Properties predicted by machine learning for known or invented materials (not first-principles results):

With ML-r2SCAN+rVV10, we obtain for monoclinic Ga2O3(100) with a CuMnAs(001) overlayer, fit 2 an interface dipole of 0.33 eV.